Output of a DFT surrogate for possibly hypothetical materials

Ge/Sc site exchange in GeSc₄Te₇ (space group #164) (charge: 0) was studied in ML-r2SCAN+rVV10, where its antisite pair formation energy (nearby sites) equals 0.64 eV.